{"formula": "In0.5Al0.0625Ga0.4375As0.8125Sb0.1875/Al0.5625In0.4375As heterojunction, pseudomorphic on InP(001)", "xc": "ML-HSE06+SOC", "remark": "this method failed a lab check", "CBO (In0.4375Al0.5625As − In0.5Al0.0625Ga0.4375As0.8125Sb0.1875) [eV]": 0.48}
{"formula": "monoclinic P2Te3", "sg": "C2/m, monoclinic", "case": "(40-1) surface", "xc": "ML-r2SCAN+D4", "γ_surf [J/m^2]": 0.18}
{"formula": "rhombohedral Au4InGa3", "sg": "R3, rhombohedral", "xc": "ML-r²SCAN", "plasma energy [eV]": 5.40}
{"formula": "β-Al0.25In0.25Ga1.5O3/β-AlGaO3 heterojunction, pseudomorphic on β-Al0.75In0.25GaO3(010)", "xc": "an ML model of a dielectric-dependent hybrid+SOC", "remark": "this method failed a lab check", "CBO (β-AlGaO3 − β-Al0.25In0.25Ga1.5O3) [eV]": 1.10}
{"formula": "orthorhombic Rb3AlIn3Bi4", "sg": "Immm, orthorhombic", "xc": "ML-PBEsol", "room-temperature resistivity [micro-ohm cm]": 83}
{"formula": "P6_3/mmc Cd(0001) on top of Fm-3m CoO(100)", "xc": "ML-r2SCAN+rVV10 with HSE06 band edges", "remark": "this method failed a lab check", "n-type Schottky barrier [eV]": 1.96}
{"formula": "Nb4N5/Si(100) contact", "xc": "ML-r²SCAN", "γ_int [J/m^2]": 1.56}
{"formula": "orthorhombic SnSe", "sg": "Cmmm, orthorhombic", "case": "neutral point defect V_Sn, at the Sn-rich extreme", "xc": "ML-r2SCAN+rVV10", "defect formation energy [eV]": 0.85}
{"formula": "LiClO2 bilayer", "xc": "ML-r2SCAN+rVV10", "remark": "this method failed a lab check", "interfacial work of separation [J/m^2]": 0.285}
{"formula": "monoclinic PdPt2Se6", "sg": "C2/m, monoclinic", "xc": "ML-r2SCAN+rVV10", "plasma energy [eV]": 1.41}
{"formula": "Ni3Re/a-Al2O3 interface", "xc": "ML-r²SCAN", "remark": "a learned potential made the glass", "unrelaxed work of separation [J/m^2]": 1.48}
{"formula": "monoclinic C13H15ClN2O", "sg": "P2_1, monoclinic", "case": "neutral point defect V_O, at the O-rich extreme", "xc": "ML-r²SCAN", "defect formation energy [eV]": 2.91}
{"formula": "largely disordered CoSc on amorphous ZrO2 with 4.5 O/nm² between them", "xc": "ML-r²SCAN", "remark": "a learned potential made the glass; this method failed a lab check", "effective metal work function [eV]": 3.51}
{"formula": "Ga6Ge", "sg": "R-3", "xc": "ML-r²SCAN", "E_form [eV atom⁻¹]": 0.13}
{"formula": "monoclinic Tm5LuS5", "sg": "C2/m, monoclinic", "case": "neutral point defect V_S, at the S-rich extreme", "xc": "ML-r²SCAN", "defect formation energy [eV]": 4.87}
{"formula": "Ba3HfSe5", "sg": "P4/mbm", "case": "(102) surface, from the bulk band edges", "xc": "ML-r²SCAN", "ionization energy [eV]": 4.13}
{"formula": "amorphous Ge–Sb–Te–Se (16 at.% Ge, 10 at.% Sb, 23 at.% Te and 51 at.% Se)", "xc": "ML-r²SCAN", "remark": "a learned potential made the glass", "DC dielectric constant": 15.5}
{"formula": "amorphous Hf70Nb14Sc10Y6 oxynitride with 9% N", "xc": "ML-r2SCAN+rVV10", "remark": "a learned potential made the glass", "per-atom formation energy [eV atom⁻¹]": -3.44}
{"formula": "Ru with Zr in solid solution (750 K)", "xc": "ML-r²SCAN", "free energy change per solute atom on segregation from the bulk to grain boundaries [eV]": -0.62}
{"formula": "rhombohedral RaHfCl6", "sg": "R-3m, rhombohedral", "xc": "ML-r²SCAN", "E_form [eV atom⁻¹]": -2.46}
{"formula": "Zr3Cd on amorphous SiO2", "xc": "ML-r²SCAN", "remark": "a learned potential made the glass", "unrelaxed work of separation [J/m^2]": 1.41}
{"formula": "rhombohedral CuNiPt6C2", "sg": "R-3m, rhombohedral", "xc": "ML-r²SCAN", "E_form [eV atom⁻¹]": 0.08}
{"formula": "Sr2MoO5", "sg": "I4cm", "xc": "ML-r²SCAN", "r2SCAN electronic dielectric constant": 3.39}
{"formula": "Rh(001)–Ca-terminated CaTiO3(010) interface", "xc": "ML-r2SCAN+rVV10 with HSE06 band edges", "n-type Schottky barrier [eV]": 1.25}
{"formula": "orthorhombic Cs6Fe3AgTe6", "sg": "Pnma, orthorhombic", "xc": "ML-r²SCAN", "G-modulus [GPa]": 7.2}
{"formula": "orthorhombic Y2InAl5", "sg": "Amm2, orthorhombic", "xc": "ML-r²SCAN", "estimated VBM–CBM gap [eV]": 0.00}
{"formula": "Fm-3m CaO(100)/R-3m Sb2Te2Se(0001) stack", "xc": "ML-r2SCAN+rVV10 with HSE06 band edges", "VBO (CaO − Sb2Te2Se) [eV]": -0.81}
{"formula": "La2Au4InGe3", "sg": "P-4m2", "xc": "ML-r²SCAN", "plasma energy [eV]": 4.29}
{"formula": "PdGa/GaN(000-1) contact", "xc": "ML-r2SCAN with HSE06 band edges", "remark": "this method failed a lab check", "n-type Schottky barrier [eV]": 1.54}
{"formula": "amorphous Al22Te47Se31", "xc": "ML-r2SCAN with HSE06's shift", "remark": "a learned potential made the glass; this method failed a lab check", "estimated optical gap E_opt from Tauc extrapolation [eV]": 0.84}
{"formula": "rhombohedral Ba2RaCa3Hf3Pb3O18", "sg": "R3, rhombohedral", "case": "neutral point defect V_O, at the O-rich extreme", "xc": "ML-r²SCAN", "defect formation energy [eV]": 2.37}
{"formula": "tetragonal Al2Cr3GaFe18", "sg": "P4/mmm, tetragonal", "xc": "ML-r²SCAN", "G-modulus [GPa]": 75}